BaNi2S4 (P21/m) by ML-r²SCAN (remark: without LO-TO splitting) → maximum zone-center phonon frequency (no LO-TO splitting) 457 cm-1
silicon arsenide (C2/m) by ML-r2SCAN+rVV10 (remark: without LO-TO splitting) → maximum zone-center phonon frequency (no LO-TO splitting) 509 cm-1
Sr2WO5 (Pnma) by ML-r²SCAN (remark: without LO-TO splitting) → maximum zone-center phonon frequency (no LO-TO splitting) 885 cm-1
CuGaSSe (Cc) by ML-HSEsol (remark: without LO-TO splitting) → maximum zone-center phonon frequency (no LO-TO splitting) 350 cm-1
Fe4Pd3Pt9 (Pmmm) by ML-r²SCAN (remark: without LO-TO splitting) → maximum zone-center phonon frequency (no LO-TO splitting) 236 cm-1
Ca2Cd2SSe3 (C2) by ML-HSEsol (remark: without LO-TO splitting) → maximum zone-center phonon frequency (no LO-TO splitting) 287 cm-1
AlInO6Sr2 (Ibam) by ML-r²SCAN (remark: without LO-TO splitting) → maximum zone-center phonon frequency (no LO-TO splitting) 817 cm-1
2H delafossite silver aluminum oxide by ML-HSE06 (remark: without LO-TO splitting) → maximum zone-center phonon frequency (no LO-TO splitting) 798 cm-1
Ag2HgSe2SnTe2 (P2/m) by ML-r2SCAN+rVV10 (remark: without LO-TO splitting) → maximum zone-center phonon frequency (no LO-TO splitting) 209 cm-1
Cl2GeH12N6Se2 (Cmc21) by ML-r2SCAN+rVV10 (remark: without LO-TO splitting) → maximum zone-center phonon frequency (no LO-TO splitting) 3764 cm-1
BaCdS4Sr2 (P2/m) by ML-r2SCAN+rVV10 (remark: without LO-TO splitting) → maximum zone-center phonon frequency (no LO-TO splitting) 262 cm-1
Ce2In2K8La6S17Te (P-1) by ML-r2SCAN+rVV10 (remark: without LO-TO splitting) → maximum zone-center phonon frequency (no LO-TO splitting) 267 cm-1
F7Tl3Zn2 (I4/mmm) by ML-r²SCAN (remark: without LO-TO splitting) → maximum zone-center phonon frequency (no LO-TO splitting) 420 cm-1
P9Pt6Sr2 (P21/c) by ML-r²SCAN (remark: without LO-TO splitting) → maximum zone-center phonon frequency (no LO-TO splitting) 512 cm-1
AsCd3P3Sb2Si3 (P-1) by ML-r²SCAN (remark: without LO-TO splitting) → maximum zone-center phonon frequency (no LO-TO splitting) 478 cm-1
FNa2O4PZn (I-4) by ML-r²SCAN (remark: without LO-TO splitting) → maximum zone-center phonon frequency (no LO-TO splitting) 1072 cm-1
Al2Ca5O14Si3 (P1) by ML-r²SCAN (remark: without LO-TO splitting) → maximum zone-center phonon frequency (no LO-TO splitting) 1052 cm-1
GeMnO8Os2 (C2/c) by ML-HSE06 (remark: without LO-TO splitting) → maximum zone-center phonon frequency (no LO-TO splitting) 820 cm-1
AgMoS4Ta (Cmcm) by ML-r2SCAN+rVV10 (remark: without LO-TO splitting) → maximum zone-center phonon frequency (no LO-TO splitting) 445 cm-1
Ca2LaNbO6 (P21/c) by ML-r²SCAN (remark: without LO-TO splitting) → maximum zone-center phonon frequency (no LO-TO splitting) 750 cm-1
B2H2In2O18P4Rb2 (P-1) by ML-r²SCAN (remark: without LO-TO splitting) → maximum zone-center phonon frequency (no LO-TO splitting) 3395 cm-1
BaGeO6Te (P312) by ML-r²SCAN (remark: without LO-TO splitting) → maximum zone-center phonon frequency (no LO-TO splitting) 707 cm-1
BaLi2O7Sb2 (R32) by ML-r²SCAN (remark: without LO-TO splitting) → maximum zone-center phonon frequency (no LO-TO splitting) 763 cm-1
Er2I18K3Li6Lu (P-1) by ML-r2SCAN+rVV10 (remark: without LO-TO splitting) → maximum zone-center phonon frequency (no LO-TO splitting) 273 cm-1